Estimates for ideal, clean interfaces

When trigonal Er<sub>2</sub>O<sub>2</sub>Se(0001)/orthorhombic Y<sub>3</sub>TaO<sub>7</sub>(110) is calculated with ML-predicted r2SCAN+rVV10, the work of separation is 2.18 J/m2. When 1T-PdTe<sub>2</sub>(0001)/cubic PtSn<sub>2</sub>(111) is calculated with ML-predicted r2SCAN+rVV10, the work of separation is 0.73 J/m2. We ran ML-predicted r2SCAN+rVV10 on hexagonal Nb<sub>2</sub>GaC(0001)/cubic MgRh<sub>2</sub>O<sub>4</sub>(111) (remark: this method failed a lab check: work of separation) and found that its work of separation is 4.13 J/m2. We ran ML-predicted r2SCAN+rVV10 on Li(110)/B-type pentoxide-type Nb<sub>2</sub>O<sub>5</sub>(111) (remark: this method failed a lab check: a work of adhesion's change between two substrates) and found that its work of separation is 2.18 J/m2. When cubic Li<sub>2</sub>S(111)/antifluorite K<sub>2</sub>S(110) is calculated with ML-predicted r2SCAN+rVV10, the work of separation is 0.4 J/m2. When rock-salt NdTe(100)/B2 TiRe(100) is calculated with ML-predicted r2SCAN+rVV10, the work of separation is 2.82 J/m2. We ran ML-predicted r2SCAN+rVV10 on rhombohedral KErS<sub>2</sub>(0001)/cubic ZrO<sub>2</sub>(111) and found that its work of separation is 0.23 J/m2. We ran ML-predicted r2SCAN+rVV10 on anti-ThCr2Si2-type Gd<sub>2</sub>BiO<sub>2</sub>(101)/wurtz-stannite Cu<sub>2</sub>ZnSiS<sub>4</sub>(010) (remark: this method failed a lab check: work of separation) and found that its work of separation is 0.79 J/m2.